Estimated by a model fitted to DFT

According to surrogate HSE06 hybrid DFT, Ga on As's site next to Sc on Ga's site in zinc-blende GaAs (F-43m) (remark: shallow levels aren't counted) has a (1+/0) charge transition level above the VBM of 0.2 eV.

According to ML-estimated HSE06 hybrid DFT, an interstitial iron atom paired with a zinc substitutional (Fe_i–Zn_Si) in Si (remark: shallow levels aren't counted) has a (1+/0) charge transition level below the CBM of 0.99 eV.

According to surrogate HSE06 hybrid DFT, scandium replacing hafnium paired with antimony replacing hafnium (Sc_Hf–Sb_Hf) in ordered Hf0.5Zr0.5O2 (Pc, no. 7) (chemically ordered alloy) has a complex binding energy (neutral pair from neutral constituents, > 0 is attractive) of 3.73 eV.

At the surrogate HSE06 hybrid DFT level, an interstitial iron atom paired with an interstitial cobalt atom (Fe_i–Co_i) in theta-Al2O3 shows a complex binding energy (Co_i^2+ + Fe_i^1+ ⇌ (Co_i-Fe_i)^3+, > 0 is attractive) of -0.85 eV.